Surrogate-model predictions

surrogate r2SCAN+rVV10 run on CuAl(001)/SrMg2Sb2(0001) junction (remark: this method failed a lab check: work of separation) finished: work of separation W_sep = 1.52 J m-2